# Values estimated by a neural network for known or invented materials

We ran ML-r2SCAN+rVV10 on C40-type NbSi2 (0001) with an Au (111) overlayer (remark: this method failed a lab check) and found that its ideal work of separation is 2.71 J m-2.

When orthorhombic perovskite-type CaSnO3 (001) with an Al (111) overlayer is calculated with ML-r2SCAN+rVV10 (remark: this method failed a lab check), the ideal work of separation is 2.13 J m-2.

When ζ-Fe2N-type Mo2C (111) with a Pt (111) overlayer is calculated with ML-r2SCAN+rVV10 (remark: this method failed a lab check), the ideal work of separation is 4.08 J m-2.

When Au(001) on ZrC(110) (rock salt structure) is calculated with ML-r2SCAN+rVV10 (remark: this method failed a lab check), the ideal work of separation is 3.02 J m-2.

We ran ML-r2SCAN+rVV10 on Co-terminated FeSi-type CoSi (111) with a Sb (0001) overlayer (remark: this method failed a lab check) and found that its ideal work of separation is 1.35 J m-2.

When FeSi-type CoSi (001) with a Zn (0001) overlayer is calculated with ML-r2SCAN+rVV10 (remark: this method failed a lab check), the ideal work of separation is 2.02 J m-2.

We ran ML-r2SCAN+rVV10 on molybdenum disilicide-type WSi2 (110) with a Ni (111) overlayer (remark: this method failed a lab check) and found that its ideal work of separation is 4.63 J m-2.

We ran ML-r2SCAN+rVV10 on rutile-type ZnF2 (110) with a Co (0001) overlayer (remark: this method failed a lab check) and found that its ideal work of separation is 0.79 J m-2.